ML estimates for real and hypothetical materials (not first-principles results):

[ML-r²SCAN] tetragonal arsenic pentoxide(210) surface (space group P4₁22): surface formation energy = 0.85 J/m^2